# Approximate values from a learned model

When cubic Tl₂GaRhF₆ in No. 225 is calculated with ML-DFT-r2SCAN, the effective hole mass for density of states calculations is 13.7 mₑ. We ran ML-DFT-r2SCAN on monoclinic ScB₁₂C₂ in No. 15 and found that its effective hole mass for density of states calculations is 2.09 mₑ. When K3InAs2 in P-1 is calculated with ML-r2SCAN+rVV10, the effective hole mass for density of states calculations is 4.6 mₑ. When orthorhombic Fe₂SiSnO₇ in No. 74 is calculated with ML-DFT-r2SCAN, the effective hole mass for density of states calculations is 4.3 mₑ. When Ba4Sr2V6Cu3O24 in P-4 is calculated with ML-DFT-r2SCAN, the effective hole mass for density of states calculations is 9.0 mₑ. When tetragonal Ag₂PdCl₄ in No. 139 is calculated with ML-DFT-r2SCAN, the effective hole mass for density of states calculations is 3.40 mₑ. When orthorhombic La₂MoO₄(CO₃)₂ in No. 62 is calculated with ML-DFT-r2SCAN, the effective hole mass for density of states calculations is 7.9 mₑ. We ran ML-r2SCAN+U+rVV10 on monoclinic Pb₂MnWO₆ in No. 5 and found that its effective hole mass for density of states calculations is 5.7 mₑ.